crystal  symmetry  system  functional  remark  result
Rb5LiScHg3Cl15  P21/c  -  ML-r2SCAN+rVV10  -  G 8.8 GPa
Ca3FeCoO6  P1  O migration by the vacancy mechanism, charge: -2, path: the easiest  ML-r2SCAN on a learned potential's paths  -  diffusion barrier 0.78 eV
Si7Ni27P4  Pmmn, No. 59  -  ML-r²SCAN  -  bulk modulus K 220 GPa
amorphous Ge0.2As0.16Se0.64  -  -  an ML model of a learned potential  -  ρ_mass 4.02 g/cm^3
β-In0.5Ga1.5O3/β-Al0.75Ga1.25O3 on β-Al1.5Ga0.5O3(010)  -  -  an ML model of a dielectric-dependent hybrid + SOC  this method failed a lab check  valence band step from β-Al0.75Ga1.25O3 to β-In0.5Ga1.5O3 0.12 eV
ScPd7  Fm-3m, No. 225  -  ML-r²SCAN  -  resistivity ρ at 300 K 12.4 micro-ohm cm
La3BO6  R-3, No. 148  B_La + La_B antisite pair, charge: 0  ML-r²SCAN  -  site-exchange energy for two neighboring atoms 4.84 eV
crystalline TiV/Al2O3 stack  -  -  ML-r²SCAN  a learned potential made the glass; this method failed a lab check  effective work function of the metal on the dielectric 3.67 eV
Pd2SeS  P4_2, No. 77  -  ML-r2SCAN+rVV10  -  estimated energy band gap 0.03 eV
amorphous Y0.74Al0.26O1.5  -  -  ML-r2SCAN with HSE06's shift  a learned potential made the glass; this method failed a lab check  estimated Tauc gap 5.43 eV
amorphous Zr52La24Si15Co9 oxide  -  -  ML-r2SCAN+rVV10  a learned potential made the glass  ΔE_form -3.50 eV/atom
CaAg on AlGaN2(0001)  -  -  ML-r2SCAN with HSE06 band edges  this method failed a lab check  electron barrier height 1.45 eV